These calculated values have been blurred a little, so none is exact.

For reference, the approximate r²SCAN+rVV10 with HSE06 band edges conduction band offset of the film with respect to the substrate for the rhombohedral Ga2O3 (0001)/orthorhombic LaAsTe (100) interface is about -0.21 eV.
Within the approximate r²SCAN+rVV10 with HSE06 band edges approximation, the Ec − EF at the interface for GeSe monolayer in contact with NbS2 (remark: this method failed a lab check: a barrier's change between two contacts, against spectra) takes the value 1.5 eV.
As for the tetragonal Si3Ge (110) [diamond structure (100)]/hexagonal ZnO (11-20) interface, the valence band offset of the film with respect to the substrate with approximate r²SCAN+rVV10 with HSE06 band edges comes out at about 2.3 eV.
The average segregation energy per defect obtained with approximate DFT-r2SCAN for a Cu Σ3(111) grain boundary with O at interstitial site 3 (3-fold supercell) is -0.34 eV.
The approximate PBE0 number for the transition level ε(+3/+5) measured from the VBM of a N_O-Cl_O pair in monoclinic ZrO2 (P2_1/c) (remark: Cl_O–N_O(+5) may not be converged) is 1.67 eV.
With exchange and correlation described by approximate DFT-r2SCAN, the pair binding energy for F_O (q = +1) + V_Zr (q = +1) → (F_O-V_Zr) (q = +2) (positive = bound) for a V_Zr-F_O pair in zircon-type ZrSiO4 (remark: the host may rearrange around F_O–v_Zr(+2); a lower state of F_O–v_Zr(+2) may be missing; the host may rearrange around v_Zr(+1); a lower state of v_Zr(+1) may be missing) is 1.41 eV.
Result for Se for Si in plane 2 (site 2, with 4 Si as neighbours) at a contact of amorphous Ni0.50Si0.50 on Si, sample 4, approximate r²SCAN (VASP, unrelaxed, k points: 4) level, bulk-to-site segregation energy: -1.38 eV.
For reference, the approximate DFT-r2SCAN ΔG_seg at grain boundaries for Sb in Co at 650 K is -0.8 eV.
Checked the approximate DFT-r2SCAN transfer energy from bulk Si to bulk Si0.5Ge0.5 for the Si0.5Ge0.5/Si(110) heterostructure with an interfacial Ge or Si atom replaced by B (sheet concentration of 1.19×10¹⁴ atoms/cm²) (remark: the alloy is an ordered stand-in) and got -0.10 eV.
If approximate DFT-HSE06 is used for a V_O-Ti_Hf pair in monoclinic HfO2, the resulting transition level ε(−1/0) measured down from the CBM is about 1.22 eV.
Result for Al on Si's site next to F on O's site in HfSiO4 (I41/amd), approximate PBE0 level, pair binding energy for Al_Si (q = 0) + F_O (q = +1) → (Al_Si-F_O) (q = +1) (positive = bound): 0.8 eV.
Result for P21 Te2O5(001) on P-6m2 InSe(0001), approximate r²SCAN+rVV10 level, work of separation: about 0.39 J m⁻².
